Task: estimate the ML-r2SCAN result for Sr2CaTi3Au6Sb6 (P3m1).
Answer: bulk elastic modulus 76 GPa

Task: estimate the ML-PBEsol result for wadeite-type K2SnSi3O9.
Answer: bulk elastic modulus 72 GPa

Task: estimate the ML-r2SCAN+U result for monoclinic In2Mo4O15 (P21/c).
Answer: bulk elastic modulus 31.1 GPa

Q: What does ML-r2SCAN give for monoclinic Fe15Pd44Co (C2)?
A: The bulk elastic modulus is 183 GPa.

Q: What does ML-r2SCAN give for monoclinic LuMnGe2 (P2/m)?
A: The bulk elastic modulus is 81 GPa.

Q: What does ML-r2SCAN give for orthorhombic BaErAlO4 (P212121)?
A: The bulk elastic modulus is 125 GPa.

Task: estimate the ML-r2SCAN+rVV10 result for monoclinic C6H12N2In2 (P21/c).
Answer: bulk elastic modulus 12.5 GPa

Task: estimate the ML-r2SCAN+U+rVV10 result for tetragonal K2Y2Ti3O10 (I4/mmm).
Answer: bulk elastic modulus 119 GPa

Q: What does ML-r2SCAN give for triclinic Gd8InAl7O24 (P-1)?
A: The bulk elastic modulus is 204 GPa.

Q: What does ML-r2SCAN give for orthorhombic Ti3MnB4 (Amm2)?
A: The bulk elastic modulus is 213 GPa.

Task: estimate the ML-r2SCAN result for tetragonal NbIr2B2 (P4/mbm).
Answer: bulk elastic modulus 319 GPa

Task: estimate the ML-r2SCAN+rVV10 result for trigonal LaZnSbTe (P-3m1).
Answer: bulk elastic modulus 29.8 GPa

Task: estimate the ML-r2SCAN+rVV10 result for Ba2Ca2BiAsO (I4mm).
Answer: bulk elastic modulus 45.3 GPa

Q: What does ML-r2SCAN give for RhSeF (P21/c)?
A: The bulk elastic modulus is 74 GPa.

Task: estimate the ML-r2SCAN result for rhombohedral MgMo2CN2 (R-3m).
Answer: bulk elastic modulus 295 GPa

Task: estimate the ML-r2SCAN result for orthorhombic AlMoO4 (Cmmm).
Answer: bulk elastic modulus 249 GPa